Formula; Method; Remark; n-type SBH [eV]
interface between Tl and β-Ga2O3(001); ML-r2SCAN with HSE06 band edges; this method failed a lab check; 0.82
interface between NbTe2 and diamond(110); ML-r2SCAN with HSE06 band edges; this method failed a lab check; 3.76
interface between Zr3Ir and β-Ga2O3(-201); ML-r2SCAN with HSE06 band edges; this method failed a lab check; -0.24
interface between Sc5Pb3 and AlGaN2(000-1); ML-r2SCAN with HSE06 band edges; this method failed a lab check; 1.31
interface between Zr5Pb3 and Ge(001); ML-r2SCAN with HSE06 band edges; this method failed a lab check; 0.47
interface between IrO2 and AlGaN2(10-10); ML-r2SCAN with HSE06 band edges; this method failed a lab check; 2.44
Hf2Ni on AlP(001); ML-r2SCAN with HSE06 band edges; this method failed a lab check; 0.50
ScZn12 on ZnS(001); ML-r2SCAN with HSE06 band edges; this method failed a lab check; 1.02